Surrogate-model predictions

## diamond cubic Si in Fd-3m, interstitial F beside interstitial Cr
estimated HSE06 results
association energy for Cr_i(+1) + F_i(+1) → Cr_i–F_i(+2): -0.07 eV

## 4H-SiC in P63mc, As on C's site next to vanadium (V, which isn't a vacancy) on Si's site
ML-predicted HSE06 results
complex binding energy for Fermi energy at the valence band edge (positive means attraction): 0.31 eV

## bulk 2H-MoS2, nearest-neighbour pair of the C_S substitutional defect and one I atom in place of a host S atom
ML-predicted HSE06 results
remark: shallow levels aren't counted
position of the +1/0 level above the VBM: 0.23 eV

## wurtzite GaN, complex of a Nb_Ga substitution and interstitial Cu
ML-HSE06 results
binding energy (positive if they attract) (Nb_Ga(+2) + Cu_i(+1) → Nb_Ga–Cu_i(+3)): -0.57 eV

## ZrO2 in P21/c, Co migration by the interstitial mechanism, monoclinic, charge +1
ML-HSE06 results
rate-limiting migration barrier: 2.62 eV

## monoclinic HfO2, Cu_i-Fe_i pair
surrogate HSE06 results
complex binding energy for total charge -2: 0.52 eV

## alpha-Ge, 1NN complex of interstitial Cr with the Al_Ge substitutional defect
estimated HSE06 results
binding energy (positive if they attract) (Al_Ge(-1) + Cr_i(+1) → Al_Ge–Cr_i(0)): 0.58 eV

## bulk hexagonal BN, Ag substituting for B and Li at a site normally held by B side by side
surrogate HSE06 results
E_B (neutral): 2.72 eV

## monoclinic Ga2O3, complex of Al replacing a Ga atom and interstitial Fe
estimated HSE06 results
binding energy (positive if they attract) (Al_Ga(0) + Fe_i(0) → Al_Ga–Fe_i(0)): 0 eV

## Y3Al5O12, interstitial La atoms, q = +3, garnet
estimated HSE06 results
migration barrier: 1.75 eV

## TaN in P-6m2, vacancy-assisted Pd on N sites (with V_N), WC-type
ML-r2SCAN results
kinetic barrier to long-range diffusion: 4.71 eV

## C in Fd-3m, Sn_C-Ni_i pair
estimated HSE06 results
binding energy with pair and constituents neutral: 0.55 eV

## zinc-blende GaP in F-43m, Be_Ga-P_Ga pair
estimated HSE06 results
remark: shallow levels aren't counted
thermodynamic charge transition level (+1/0) from the valence band: 1.35 eV

## InGaZnO4 in P2/m, Lu substituting for Ga paired with the Si_Ga substitutional defect at nearest-neighbour distance, an ordered alloy
ML-estimated HSE06 results
binding energy for Lu_Ga(0) + Si_Ga(+1) → Lu_Ga–Si_Ga(+1): 0.17 eV

## rutile GeO2, vacancy on the O sublattice and a single Be atom replacing Ge side by side
ML-predicted HSE06 results
remark: shallow levels aren't counted
0/-2 thermodynamic level (from VBM): 3.56 eV

## Si2N2O in Cmc21, substitutional N on the O sublattice paired with Ta on the Si site
estimated HSE06 results
charge-neutral pair binding energy: 3.62 eV

## HfSiO4 in I41/amd, first-neighbour pair formed by one Y atom in place of a host Hf atom and In at a site normally held by Hf
ML-HSE06 results
pair binding energy (In_Hf(0) + Y_Hf(0) → In_Hf–Y_Hf(0)): 0.34 eV

## β-Si3N4, substitutional S on the N sublattice paired with an O interstitial
surrogate HSE06 results
remark: shallow levels aren't counted
+1/-1 level relative to the VBM: 1.75 eV

## rock-salt MgO, Al_Mg-In_Mg complex
surrogate HSE06 results
binding energy (positive if they attract) (Al_Mg(+1) + In_Mg(0) + e⁻ → Al_Mg–In_Mg(0)): 0.43 eV

## cubic GaSb, Li on Ga's site next to interstitial Sb
ML-estimated HSE06 results
complex binding energy, Li_Ga(-2) + Sb_i(+1) → Li_Ga–Sb_i(-1): 0.93 eV

## quartz (SiO2) in P3221, interstitial chromium beside tellurium on the oxygen site
ML-estimated HSE06 results
binding energy (positive if they attract) (Te_O(0) + Cr_i(+1) → Te_O–Cr_i(+1)): 0.76 eV

## wurtzite AlN in P63mc, Sc occupying one Al site paired with one P atom in place of a host N atom at nearest-neighbour distance
ML-estimated HSE06 results
binding energy of the complex formed via P_N(+3) + Sc_Al(0) → P_N–Sc_Al(+3): 0.61 eV

## ZnTe in F-43m, S hopping via vacancies, zinc-blende, on Te's site, paired with a vacancy of Te, charge +2
ML-predicted r2SCAN results
diffusion barrier: 1.43 eV

## TaC in Fm-3m, interstitial F atoms, rock-salt
ML-r2SCAN results
diffusion barrier: 1.27 eV

## zinc-blende CdTe, substitutional Hf on the Cd sublattice diffusing with a Cd vacancy with charge 0
ML-r2SCAN results
migration energy: 1.3 eV

## zinc-blende InP in F-43m, complex of Ga at an In site and O replacing a P atom
ML-estimated HSE06 results
remark: shallow levels aren't counted
+1/0 charge-state transition energy above the VBM: 1.23 eV

## zinc-blende GaAs in F-43m, one N atom in an interstitial position adjacent to a single Zn atom replacing Ga
surrogate HSE06 results
binding energy evaluated at the conduction band's bottom: -0.29 eV

## Ti in P63/mmc, K_Ti bound to a nearest-neighbour Ti vacancy, hcp
ML-estimated r2SCAN results
migration energy: 1.21 eV

## SiGe, ordered as zinc blende (the real alloy is random), nearest-neighbor pair of a P_Si substitution and carbon at a germanium site
ML-estimated HSE06 results
binding energy (positive if they attract) (C_Ge(0) + P_Si(+1) → C_Ge–P_Si(+1)): -0.37 eV

## θ-Al2O3, nearest-neighbour configuration of Sb occupying one Al site and a single Zr atom replacing Al
ML-HSE06 results
remark: shallow levels aren't counted
ε(+3/+1) − E_V: 3.14 eV

## rhombohedral LaAlO3, Ga_La substitutional defect immediately neighbouring W occupying one Al site
estimated HSE06 results
remark: shallow levels aren't counted
transition level for +3/+2 relative to the VBM: 2.98 eV

## bixbyite In2O3, Mo_In substitutional defect paired with one Mo atom in place of a host In atom at nearest-neighbour distance
surrogate HSE06 results
binding energy (positive if they attract) (Mo_In(+2) + Mo_In(+2) → Mo_In–Mo_In(+4)): -1.11 eV